{"compound": "amorphous Sb42Ga16As9Se33", "method": "ML-r²SCAN+D3", "remark": "a learned potential made the glass", "predicted energy gap excluding band tails [eV]": 1.2}
{"compound": "hexagonal Ti(101̄0) covered by cubic SrPd₂(110)", "method": "ML-r²SCAN+rVV10", "remark": "this method failed a lab check", "work of interfacial separation [J m-2]": 3.8}
{"compound": "Pd₃S₄", "space_group": "#227", "method": "ML-DFT (r2SCAN)", "Drude plasma energy ħΩ_p [eV]": 2.1}
{"compound": "BiCrO4F", "space_group": "C2/m", "system": "(001) surface, from the bulk band edges", "method": "ML-DFT (r2SCAN)", "valence band maximum below the vacuum level [eV]": 8.4}
{"compound": "Sn₃(TaO₄)F₃", "space_group": "#146", "method": "ML-DFT (r2SCAN)", "electronic contribution to the dielectric constant": 4.1}
{"compound": "ThFeGe2", "space_group": "P21/m", "system": "(10-1) surface", "method": "ML-DFT (r2SCAN)", "γ_surf [J m-2]": 1.2}
{"compound": "Ba₃Fe₃NbGe₂O₁₄", "space_group": "#150", "system": "T = 300 K", "method": "ML-r²SCAN+U", "lattice contribution to thermal conductivity in the isotopically pure limit [W m-1 K-1]": 2.1}
{"compound": "Cs₅Tc₇Te₁₇", "space_group": "#6", "method": "ML-r²SCAN and r²SCAN+rVV10", "ε(0)": 14}
{"compound": "(111̄)-oriented Nb₇Co₅Cu₂₈Pd₁₁ surface", "space_group": "#12", "method": "ML-DFT (r2SCAN)", "γ_surf [J m-2]": 2.0}
{"compound": "B in Ni at 550 K", "method": "ML-DFT (r2SCAN)", "GB segregation free energy [eV]": -1.6}
{"compound": "Si₀.₅₉Sr₀.₄₁O₁.₀₂N₀.₃₈ glass", "method": "ML-DFT (r2SCAN)", "remark": "a learned potential made the glass", "predicted bandgap energy with band tails included [eV]": 3.3}
{"compound": "Ti11N13", "space_group": "Fmmm", "method": "ML-DFT (r2SCAN)", "compression modulus [GPa]": 256}
{"compound": "Nb₃Rh on GaSb(001)", "method": "ML-r²SCAN with HSE06 band edges", "remark": "this method failed a lab check", "ΦBn [eV]": 0.4}
{"compound": "(001)-oriented MgTe₂ surface", "space_group": "#15", "method": "ML-r²SCAN+rVV10", "γ_surf [J m-2]": 0.3}
{"compound": "Zr3NiC", "space_group": "P4/mmm", "system": "(001) surface", "method": "ML-DFT (PBEsol)", "γ_surf [J m-2]": 2.0}
{"compound": "(112̄)-oriented ThCu₂Ge₂ surface", "space_group": "#12", "method": "ML-DFT (r2SCAN)", "vacuum work function [eV]": 4.0}
{"compound": "MoO₂Cl₂", "space_group": "#155", "method": "ML-r²SCAN+D4", "ε(0)": 5.2}
{"compound": "Cd₃Ge₃Mo₂Se₁₂", "space_group": "#143", "system": "T = 300 K", "method": "ML-r²SCAN+rVV10", "lattice contribution to thermal conductivity in the isotopically pure limit [W m-1 K-1]": 2.0}
{"compound": "Mg₁₆ZnCd₃S₂₀", "space_group": "#12", "system": "T = 300 K", "method": "ML-r²SCAN+rVV10", "lattice contribution to thermal conductivity in the isotopically pure limit [W m-1 K-1]": 4}
{"compound": "HfInPd₂", "space_group": "#99", "system": "Hf/In site exchange, charge: 0", "method": "ML-DFT (r2SCAN)", "E_f (close antisite pair) [eV]": 0.9}
{"compound": "Ti₃NiSi₃", "space_group": "#12", "method": "ML-DFT (r2SCAN)", "Drude plasma energy ħΩ_p [eV]": 2.2}
{"compound": "Bi on InGaP2(001)", "method": "ML-DFT (r2SCAN)", "specific interfacial energy [J m-2]": 0.6}
{"compound": "Al(111)/LaScO₃(100) (orthorhombic perovskite structure) interface", "method": "ML-r²SCAN+rVV10", "remark": "this method failed a lab check", "work of separation (WoS) [J m-2]": 1.3}
{"compound": "(111̄)-oriented TlTaO₃ surface", "space_group": "#12", "system": "from the bulk band edges", "method": "ML-hybrid DFT (HSE06)", "valence band maximum below the vacuum level [eV]": 6.4}
{"compound": "LiTi₆Cu₃Pd₂₂", "space_group": "#129", "method": "ML-DFT (r2SCAN)", "shear modulus [GPa]": 74}
{"compound": "Pb31VSe32", "space_group": "Pm-3m", "method": "ML-r²SCAN+rVV10", "conduction-band effective mass [m_e]": 0.22}
{"compound": "TeO₂-TiO₂-Bi₂O₃-GeO₂ glass (molar ratio 61.3:23.7:7.5:7.5)", "method": "ML-r²SCAN with HSE06's shift", "remark": "a learned potential made the glass; this method failed a lab check", "predicted Tauc gap [eV]": 3.6}
{"compound": "Cu₂ZnSiSe₄", "space_group": "#82", "system": "Cu-on-Zn antisite (Cu_Zn)", "method": "ML-hybrid DFT (HSE06)", "remark": "further charges may be stable", "transition level ε(0/-1) measured from the VBM [eV]": 0.2}
{"compound": "a-HfO₂ with a crystalline Hf₃NbC₄ overlayer, with 4.5 O/nm² at the interface", "method": "ML-DFT (r2SCAN)", "remark": "a learned potential made the glass; this method failed a lab check", "Φm,eff [eV]": 3.6}
{"compound": "β-AlIn0.5Ga0.5O3/β-Al0.5In0.25Ga1.25O3 on β-Al0.5In0.25Ga1.25O3(001)", "method": "an ML model of a dielectric-dependent hybrid with spin–orbit coupling", "remark": "this method failed a lab check", "barrier height for holes going from β-AlIn₀.₅Ga₀.₅O₃ to β-Al₀.₅In₀.₂₅Ga₁.₂₅O₃ [eV]": -0.1}
{"compound": "ScZrNi2", "space_group": "Fm-3m", "method": "ML-DFT (r2SCAN)", "heat of formation [eV atom⁻¹]": -0.4}
{"compound": "junction between Zn₀.₈₇₅Cd₀.₀₆₂₅Mg₀.₀₆₂₅S and AlAsP (P content 81.25%), pseudomorphic on GaAs(110)", "method": "ML-HSE06 with spin–orbit coupling", "remark": "this method failed a lab check", "barrier height for holes going from Zn₀.₈₇₅Cd₀.₀₆₂₅Mg₀.₀₆₂₅S to AlAs₀.₁₈₇₅P₀.₈₁₂₅ [eV]": -0.8}